{"compound": "ordered Mg2Ge0.5Si0.5", "space_group": "R-3m, no. 166", "system": "calculated at 300 K", "method": "ML-r²SCAN", "lattice thermal conductivity κl in the absence of isotopic disorder [W/(m K)]": 7.5}
{"compound": "Ga2AlP3", "space_group": "I-4m2, no. 119", "system": "calculated at 300 K", "method": "ML-r²SCAN", "lattice thermal conductivity κl in the absence of isotopic disorder [W/(m K)]": 54}
{"compound": "CsRb2Ga3S6", "space_group": "P6122, no. 178", "method": "ML-r2SCAN+rVV10", "average lattice thermal conductivity κL at 300 K without isotope scattering (Boltzmann transport equation, r2SCAN) [W/(m K)]": 0.65}
{"compound": "CaGa2Ge2O8", "space_group": "C2/c, no. 15", "system": "calculated at 300 K", "method": "ML-r²SCAN", "lattice thermal conductivity κl in the absence of isotopic disorder [W/(m K)]": 2.14}
{"compound": "HgGeO3", "space_group": "P21/c", "method": "ML-r²SCAN", "average lattice thermal conductivity κL at 300 K without isotope scattering (Boltzmann transport equation, r2SCAN) [W/(m K)]": 1.99}
{"compound": "Ba4Ta2TePdO10", "space_group": "P-31c, no. 163", "system": "calculated at 300 K", "method": "ML-r²SCAN", "lattice thermal conductivity κl in the absence of isotopic disorder [W/(m K)]": 2.58}
{"compound": "Ag3Cu3Cd3Si4S12", "space_group": "R3, no. 146", "system": "temperature: 300", "method": "ML-r²SCAN", "average lattice thermal conductivity κL at 300 K without isotope scattering (Boltzmann transport equation, r2SCAN) [W/(m K)]": 0.78}
{"compound": "CoMn3O7", "space_group": "R-3, no. 148", "system": "calculated at 300 K", "method": "ML-r2SCAN+U", "lattice thermal conductivity κl in the absence of isotopic disorder [W/(m K)]": 33}
{"compound": "CoBiO3", "space_group": "R3c, no. 161", "system": "calculated at 300 K", "method": "ML-r2SCAN+U", "lattice thermal conductivity κl in the absence of isotopic disorder [W/(m K)]": 5.8}
{"compound": "Sc3Sb5O12", "space_group": "I-43m, no. 217", "system": "calculated at 300 K", "method": "ML-r²SCAN", "lattice thermal conductivity κl in the absence of isotopic disorder [W/(m K)]": 1.32}
{"compound": "NiSc2O5", "space_group": "P-1, no. 2", "system": "calculated at 300 K", "method": "ML-r2SCAN+U", "lattice thermal conductivity κl in the absence of isotopic disorder [W/(m K)]": 9.0}
{"compound": "Rb2Ca4Mn3V3S12", "space_group": "Fddd, no. 70", "system": "calculated at 300 K", "method": "ML-r2SCAN+rVV10", "lattice thermal conductivity κl in the absence of isotopic disorder [W/(m K)]": 1.49}